Machine-learning estimates, not calculations

Within ML-r2SCAN+rVV10, an α2-Ti₃Al(101̄0)/tetragonal Mo₂B(101) junction is found to have a work of separation of 4.93 J/m². Within ML-r2SCAN+rVV10, P63/mmc Ru(10-11) on Fm-3m KCl(110) (remark: this method failed a lab check: work of separation) is found to have a work of separation of 0.61 J/m². an orthorhombic CoB(210)/B2 TbMg(110) junction was studied in ML-r2SCAN+rVV10, where its work of separation equals 3.2 J/m². Within ML-r2SCAN+rVV10, a hexagonal Hf₅Si₃(101̄0)/cubic Rb₂S(110) junction (remark: this method failed a lab check: work of separation) is found to have a work of separation of 1.22 J/m². a cubic LuPd(100)/trigonal TiS₂(0001) junction was studied in ML-r2SCAN+rVV10 (remark: this method failed a lab check: work of separation), where its work of separation equals 3.3 J/m². Within ML-r2SCAN+rVV10, a rutile RuO₂(101)/orthorhombic Ta₅B₆(010) junction is found to have a work of separation of 3.71 J/m². Within ML-r2SCAN+rVV10, P-3m1 Ta2C(01-11) on I-42m V3S(110) is found to have a work of separation of 3.33 J/m². P4/mmm FePt(100) on Pm-3n Nb3Te(100) was studied in ML-r2SCAN+rVV10, where its work of separation equals 4.45 J/m². Within ML-r2SCAN+rVV10, a rhombohedral Ge₄As₂Te₇(0001)/rhombohedral InSe(0001) junction is found to have a work of separation of 0.28 J/m². Within ML-r2SCAN+rVV10, Pnma TiB(001) on Fdd2 Ba3P4(010) (remark: this method failed a lab check: work of separation) is found to have a work of separation of 2.03 J/m². Within ML-r2SCAN+rVV10, Cd(0001) on a B-terminated ScB₂(0001) substrate (remark: this method has passed no lab check, and failed one on pairs that react) is found to have a work of separation of 2.15 J/m². a cubic YPt₃(111)/cubic LaMg(111) junction was studied in ML-r2SCAN+rVV10, where its work of separation equals 3.44 J/m². P63/mmc ZrNi3(0001) on Fd-3m Pd13Te3(111) was studied in ML-r2SCAN+rVV10, where its work of separation equals 3.57 J/m². Within ML-r2SCAN+rVV10, a cubic CaO(100)/hexagonal Al₅C₃N(0001) junction is found to have a work of separation of 0.81 J/m². Within ML-r2SCAN+rVV10, a fcc Al(100)/C15 ScNi₂(110) junction is found to have a work of separation of 3.8 J/m². Within ML-r2SCAN+rVV10, a cubic LaSn₃(100)/fcc Au(111) junction is found to have a work of separation of 2.07 J/m². a hexagonal WC(112̄0)/rhombohedral Ni₃C(011̄2) junction was studied in ML-r2SCAN+rVV10, where its work of separation equals 4.57 J/m². Within ML-r2SCAN+rVV10, a rutile RuO₂(100)/matlockite-type PbBrF(001) junction (remark: this method failed a lab check: work of separation) is found to have a work of separation of 0.28 J/m². Within ML-r2SCAN+rVV10, F-43m ZnTe(111)B on R-3 MgTiO3(0001) is found to have a work of separation of 0.85 J/m². Fm-3m GdSb(100) on P63mc MgTe(10-10) was studied in ML-r2SCAN+rVV10 (remark: this method failed a lab check: work of separation), where its work of separation equals 0.65 J/m². Within ML-r2SCAN+rVV10, a cubic HfN(100)/orthorhombic Hf₃AlN(001) junction is found to have a work of separation of 2.66 J/m². Im-3m Mo(111) on P63/mmc InGaO3(0001) was studied in ML-r2SCAN+rVV10 (remark: this method failed a lab check: work of separation), where its work of separation equals 2.35 J/m². a pyrochlore Bi₂Ru₂O₇(111)/enargite Cu₃AsS₄(010) junction was studied in ML-r2SCAN+rVV10 (remark: this method failed a lab check: work of separation), where its work of separation equals 1.1 J/m². a cubic SrTl(111)/fcc Al(111) junction was studied in ML-r2SCAN+rVV10, where its work of separation equals 1.4 J/m².